Estimates, from a fitted model

Columns: ML-estimated band gap [eV]; ML-estimated volume per atom [Å³]; ML-estimated enthalpy of formation ΔH_f [eV/atom]; ML-estimated high-frequency permittivity
Te19Ir5C19 = 1.19 25 0.51 9.1
Mg0.856Ca0.214Al1.94O4 = 7.51 9.5 -3.42 2.90
CsPb0.44Sn0.56I3 = 1.32 46 -1.05 6.6
CsPbSrO3F = 2.49 18.8 -2.16 3.47
BiTlO2 = 2.11 19.7 -1.04 6.4
Gd3BSO9 = 6.20 12.0 -3.12 3.44
SnTe0.35Se0.65 = 0.46 29 -0.40 28.1
Hf0.99Sn0.01S2 (space group P-3m1) = 1.96 22 -1.77 7.0
KCl0.96Br0.04 = 8.18 31 -2.27 2.19
SnAl2Te3 = 1.27 31 -0.49 9.7
Rb2Pd3S2.4Se1.6 = 1.53 25 -0.78 6.2
Ag2GeSe4Sr = 1.38 25 -0.77 7.3
CuHgS0.8Se0.2Br (space group Pbam, No. 55) = 1.74 24 -0.41 6.0
ScH6Gd2Br3 = 2.83 16.0 -1.16 4.98
Li2SrGeSe4 = 2.54 24 -1.28 5.3
Cu1.7B0.3P8Se3Br2 = 1.66 24 -0.22 7.2
La0.96Gd0.04H3 = 1.94 11.1 -0.61 9.1
AgRh0.2Al0.8O2 = 2.61 11.3 -1.93 5.6
Rh2SrO4 = 1.69 11.6 -1.67 6.6
Te0.1CdS0.9 = 2.13 26 -0.74 5.5
CaZrO0.27S2.73 = 2.29 21 -2.17 7.1
Sc0.1Y1.9O3 = 5.72 14.8 -3.95 3.57
Bi2SmNa3S6 = 1.36 24 -1.17 7.3
Gd5O7Cl = 5.33 16.0 -3.71 4.01